These calculated values have been blurred a little, so none is exact

Formula	Space group	System	Functional	Remark	Result
InGaZnO4	P2/m	S migration by the interstitial mechanism, ordered crystalline, charge +2	approximate r²SCAN	-	migration barrier (along [0 1 0]) 1.67 eV
indium monophosphide	-	substitutional silicon on the indium site paired with substitutional cadmium on the indium site	approximate HSE	-	binding energy (positive if they attract) (Fermi level at mid-gap) -0.19 eV
Sc2O3	Ia-3	Al migration by the interstitial mechanism, bixbyite, charge +3	approximate r²SCAN	-	migration barrier (in all three dimensions) 1.73 eV
GaN	P63mc	Sn migration by the vacancy mechanism, wurtzite, on Ga's site, paired with a vacancy of Ga, charge -2	approximate r²SCAN	-	migration barrier (within the (0 0 1) plane) 2.85 eV
monoclinic hafnium(IV) oxide	P2_1/c, monoclinic	substitutional zirconium on the hafnium site paired with substitutional magnesium on the hafnium site	approximate HSE	-	binding energy (positive if they attract) (Fermi level at the conduction band's bottom) -0.32 eV
rhombohedral lithium metatantalate	-	Au_i migration, 3+ charge state	approximate HSE	-	migration barrier (in all three dimensions) 1.79 eV
hafnium zirconate	Pc, monoclinic	substitutional tantalum on the hafnium site paired with substitutional silicon on the hafnium site, chemically ordered alloy	approximate HSE	-	binding energy (positive if they attract) (Si_Hf(-1) + Ta_Hf(0) → Si_Hf–Ta_Hf(-1)) -0.43 eV
bixbyite yttrium sesquioxide	-	yttrium vacancy paired with substitutional nitrogen on the oxygen site	approximate HSE	-	binding energy (positive if they attract) (N_O(+4) + v_Y(0) → N_O–v_Y(+4)) 4.59 eV
monoclinic zirconium(IV) oxide	-	substitutional magnesium on the zirconium site paired with substitutional gallium on the zirconium site	approximate HSE	the host may rearrange around Ga_Zr–Mg_Zr(0); the host may rearrange around Ga_Zr–Mg_Zr(-1)	transition level above valence band (0/-1) 0.7 eV
quartz (silicon(IV) oxide)	P3_221, trigonal	lithium at an interstitial site paired with substitutional boron on the silicon site	approximate HSE	-	transition level above valence band (+1/0) 0.6 eV
theta-Al2O3	C2/m	Mg on Al's site next to Si on Al's site	approximate HSE	-	binding energy (positive if they attract) (between neutral defects) 5.81 eV
h-BN	P63/mmc	O on N's site next to Si on B's site	approximate HSE	-	binding energy (positive if they attract) (O_N(+1) + Si_B(-1) → O_N–Si_B(0)) 2.48 eV
β-gallium sesquioxide	-	oxygen vacancy paired with a gallium vacancy	approximate HSE	a lower state of v_Ga–v_O(+2) may be missing; v_Ga–v_O can rearrange into a lower defect; v_Ga can rearrange into a lower defect	binding energy (positive if they attract) (v_Ga(0) + v_O(+2) → v_Ga–v_O(+2)) 1.82 eV
aluminium nitride	-	interstitial nitrogen paired with substitutional gallium on the aluminum site	approximate HSE	-	binding energy (positive if they attract) (Fermi level at the conduction band's bottom) 0.06 eV
GeO2	P42/mnm	Cl migration by the vacancy mechanism, rutile, on O's site, paired with a vacancy of O, charge +3	approximate HSE	The guest and the vacancy have formal charges of one sign, so they may repel, and be kept together only by the definition	migration barrier (in all three dimensions) 1.73 eV
sinoite (disilicon dinitride oxide)	-	oxygen on the nitrogen site paired with oxygen on the nitrogen site	approximate HSE	the host may rearrange around O_N–O_N(-1)	transition level above valence band (-1/-2) 5.2 eV
magnesium monoxide	-	substitutional lithium on the magnesium site paired with substitutional gallium on the magnesium site	approximate HSE	-	binding energy (positive if they attract) (Ga_Mg(-1) + Li_Mg(-1) → Ga_Mg–Li_Mg(-2)) -0.76 eV
zinc monoxide	-	substitutional silver on the zinc site	approximate HSE	-	transition level above valence band (+1/0) 0.37 eV
hafnium(IV) silicate	I4_1/amd, tetragonal	substitutional lanthanum on the hafnium site paired with substitutional lanthanum on the hafnium site	approximate HSE	-	transition level above valence band (0/-1) 0.6 eV
C	Fd-3m	Be on C's site next to S on C's site	approximate HSE	-	transition level above valence band (0/-1) 5.1 eV
BAs	F-43m	La migration by the interstitial mechanism, zinc-blende, charge +3	approximate HSE	r2SCAN's barrier changed by -0.31 eV from the smaller supercell to the larger, so it may not be converged in the cell's size; The final single points moved r2SCAN's barrier by +0.19 eV, so it depends on the k-points, or on which electronic state a run finds	migration barrier (in all three dimensions) 2.43 eV
4H-carborundum	P6_3mc, hexagonal	substitutional chlorine on the carbon site	approximate HSE	-	transition level below conduction band (+3/+2) 1.33 eV
zinc telluride	-	zinc vacancy paired with substitutional chlorine on the tellurium site	approximate HSE	-	transition level above valence band (0/-1) 0.89 eV
germanium	-	sulfur substitutional paired with a phosphorus substitutional	approximate HSE	-	binding energy (positive if they attract) (between neutral defects) 0.98 eV